Within ML-r²SCAN+rVV10, ThBaP2 (space group R-3m) is found to have an effective mass of a hole (m*h) of 0.57 m₀.
amorphous As–Te–Se (15 at.% As, 48 at.% Te and 37 at.% Se) was studied in ML-r²SCAN+D3 (remark: a learned potential made the glass), where its estimated Eg excluding tail states equals 1.09 eV.
I4/m Nb5Te4(110) on Pmc21 ScAlN2(010) [wurtzite (10-10)], fit 2 was studied in ML-r²SCAN+rVV10 (remark: this method failed a lab check), where its work of separation W_sep equals 1.14 J/m².
single-layer WS2 with an amorphous La0.8Ba0.2Te1.4 overlayer was studied in ML-r²SCAN with hybrid band edges (remark: a learned potential made the glass; this method failed a lab check), where its conduction band offset (barrier for electrons) equals 1.84 eV.